These calculated values have been blurred a little, so none is exact

formula & symmetry & system & theory & remark & result \\
\hline
monoclinic zirconium oxide & P2₁/c & Ti–C complex (TiZr–CO) & approximate HSE & the host may rearrange around C_O–Ti_Zr(+6); C_O–Ti_Zr(+6) may not be converged; C_O(+6) may not be converged & Eb (positive means attraction) for C_O[+6] + Ti_Zr[0] ⇌ (C_O-Ti_Zr)[+6] 0.16 eV \\
3C-carborundum & F4̄3m & H–B complex (Hᵢ–B_Si) & approximate HSE & - & Eb (positive means attraction) for B_Si[−1] + Hᵢ[+1] ⇌ (B_Si-Hᵢ)[0] 2.32 eV \\